Estimated by a model fitted to DFT

SiO2 (P3221), Cd migration by the interstitial mechanism, α-quartz, charge +1 / surrogate HSE06 hybrid DFT / migration barrier 0.15 eV
LaAlO3 (R-3c), Ca migration by the interstitial mechanism, rhombohedral, charge +2 / ML-estimated HSE06 hybrid DFT / migration barrier 1.42 eV
zinc-blende SeZn, migration of the iron interstitial, q=0 / estimated r2SCAN meta-GGA / migration barrier 0.56 eV
polar orthorhombic HfO2, migration of the chromium interstitial, q=+6 / ML-r2SCAN meta-GGA / migration barrier 2.35 eV